Crystal; Symmetry; Case; Functional; Remark; Result
non-crystalline aluminum strontium oxide (Sr/(Al+Sr) = 0.37); -; -; ML-DFT-r2SCAN; a learned potential made the glass; estimated E_gap (incl. tail states) 3.8 eV
B2 NdZn(100) deposited on cubic Si(100), coincidence cell 2; -; -; ML-r2SCAN+rVV10; this method failed a lab check; work of separation (WoS) 2.8 J m⁻²
Sc2In2N; R-3m; (01-15) surface; ML-RPBE; -; *CO adsorption energy ΔE from RPBE -0.8 eV
Sn(100)/1L PtTe2; -; -; ML-r2SCAN+rVV10; -; work per unit area to rigidly separate the interface 0.5 J m⁻²
cubic Y3PtC; Pm-3m, cubic; -; ML-r2SCAN, quasi-harmonic to first order; -; mean linear thermal expansion coefficient at room temperature from r2SCAN 9 ×10⁻⁶ K⁻¹
Zr2Cu on 4H-SiC(000-1); -; -; ML-r2SCAN with HSE06 band edges; this method failed a lab check; φBn 1.3 eV
tetragonal Zn15NiGeB2Mo; I-4m2, tetragonal; -; ML-DFT-r2SCAN; -; electron-phonon resistivity at 300 K 40 uOhm cm
monoclinic Ti4O5V3; Cm, monoclinic; -; ML-DFT-r2SCAN; -; K0 187 GPa
monoclinic Cu3ZrO4; P2_1/c, monoclinic; (11-1) surface; ML-DFT-r2SCAN; -; surface energy per unit area 0.8 J m⁻²
SiO2/HfO2 (amorphous, oxide dipole layer with Ho/Pm = 50/50); -; -; ML-DFT-r2SCAN; "a learned potential made the glass; this method failed a lab check; the HfO2 is largely crystalline"; threshold voltage shift ΔVth -0.45 V
AlSb/In0.125Al0.875As0.1875Sb0.8125 interface, coherently strained to (001)-oriented AlAs0.0625P0.9375; -; -; ML-HSE06 + spin-orbit coupling; this method failed a lab check; valence band offset ΔEv (positive if lower in the second layer) 0.1 eV
Y3InSe6; R3m; -; ML-r2SCAN+rVV10; -; average lattice thermal conductivity κL at room temperature without isotope scattering (Boltzmann transport equation, r2SCAN) 3.1 W/mK
AuAsSe; Pnna; P on Se's site; ML-DFT-HSE06; further charges may be stable; donor level (0/+1) above Ev 0.2 eV
Y6Bi2O; Fm-3m; (111) surface; ML-DFT-r2SCAN; -; workfunction 3.4 eV
trigonal Y12Al3Ga2SnRh18; P-3m1, trigonal; -; ML-DFT-PBEsol; -; G-modulus 49 GPa
triclinic C18H24CuN12O10V2; P-1, triclinic; -; ML-r2SCAN+rVV10; -; E_f -0.4 eV atom⁻¹